Estimated by a model fitted to DFT

We ran ML-predicted HSE on an oxygen interstitial next to a substitutional silicon impurity at the arsenic site in cubic boron arsenide and found that its binding energy Eb for Si(As)′ + Oᵢ× + h⁺ → (Si(As)-Oᵢ)× (isolated defects minus complex) is 0.4 eV.
We ran ML-predicted HSE on a beryllium interstitial next to a silicon substitutional in germanium and found that its binding energy Eb for Si(Ge)× + Beᵢ× → (Si(Ge)-Beᵢ)× (isolated defects minus complex) is 0.26 eV.
When a lithium interstitial next to a substitutional magnesium impurity at the indium site in bixbyite indium oxide (Ia3̄, #206) is calculated with surrogate HSE, the binding energy Eb for Mg(In)× + Liᵢ• → (Mg(In)-Liᵢ)• (isolated defects minus complex) is 0.25 eV.
When migration of the As(Mo)–V(Mo) pair in molybdenum is calculated with ML-estimated r²SCAN, the migration barrier is 1.54 eV.
When Y migration by the vacancy mechanism in CdTe (F-43m) (zinc-blende, on Cd's site, paired with a vacancy of Cd, charge -1) is calculated with ML-estimated r²SCAN, the migration barrier is 1.27 eV.
We ran ML-predicted HSE on migration of the Nb(Al)–V(Al) pair in corundum alumina (q=-2) and found that its migration barrier is 2.61 eV.
When Fe on Hf's site next to I on O's site in HfO2 (Pca21) is calculated with ML-predicted HSE (remark: shallow levels aren't counted), the charge-state transition level (+3/+1) referenced to the VBM is 1.07 eV.
When a substitutional silicon impurity at the beryllium site next to a substitutional hafnium impurity at the beryllium site in wurtzite beryllium oxide (P6₃mc, #186) is calculated with surrogate HSE (remark: shallow levels aren't counted), the charge-state transition level (0/-2) referenced to the VBM is 7.96 eV.